Values estimated by a neural network for known or invented materials:

- AlZn8SiGe4Pb4 (I4/mmm): ML-DFT (r2SCAN) lowest bulk plasmon energy 13.7 eV
- ScNiRuZn (Pmmm): ML-DFT (r2SCAN) lowest bulk plasmon energy 13.4 eV